# A fitted model's guesses for known or invented materials (not first-principles results)

Calculations on a-Si0.6Mg0.19Al0.13B0.08O1.097N0.406 with ML-DFT-r2SCAN (remark: a learned potential made the glass) yield a low-frequency dielectric constant of 6.71. Calculations on Ta3Au on ZnTe(001) with ML-DFT-r2SCAN yield a γ_int of 1.10 J/m2. Calculations on the interface of Ca0.5Pb0.5Zr0.25Hf0.75O3 with PbZr0.5Ti0.5O3 grown on SrTiO3(001) with an ML model of a dielectric-dependent hybrid+SOC (remark: this method failed a lab check) yield a CBM of PbZr0.5Ti0.5O3 relative to Ca0.5Pb0.5Zr0.25Hf0.75O3 of -1.45 eV. With ML-DFT-r2SCAN, we obtain for Tl in Ni at 550 K a grain boundary segregation free energy of -0.98 eV. Calculations on Rb2HoAu3Bi2 [P-3] with ML-r²SCAN+rVV10 yield an electron effective mass of 0.33 mₑ. With ML-r²SCAN with hybrid band edges, we obtain for the B0.9Al0.1O1.5/InGaSb2 interface (remark: a learned potential made the glass; this method failed a lab check) an electron injection barrier of 4.87 eV. With ML-DFT-r2SCAN, we obtain for Hf3C2Sb [P63/mmc] a bare plasma frequency ωpl of 5.06 eV. With ML-r²SCAN+U and HSE06, we obtain for Li3Ni(CO3)(PO4) [P2_1/m] an ε∞ of 2.67. Calculations on the (0001) surface of SrZrRuO6 [P-31c] with ML-DFT-r2SCAN yield a surface energy of 0.65 J/m2. With an ML model of a dielectric-dependent hybrid+SOC, we obtain for the interface of KNbO3 with Y0.5Bi0.5Sc0.25In0.75O3 grown on La0.5Bi0.5Al0.25In0.75O3(001) (remark: this method failed a lab check) a VBM of KNbO3 relative to Y0.5Bi0.5Sc0.25In0.75O3 of -0.62 eV. With ML-DFT-r2SCAN, we obtain for Na2Zr(IO3)6 [R-3] (at a temperature of 300 K) a κL (isotopically pure) of 1.19 W/mK. Calculations on double-layer RhTeBr with ML-r²SCAN+rVV10 (remark: this method failed a lab check) yield a separation work of 0.287 J/m2.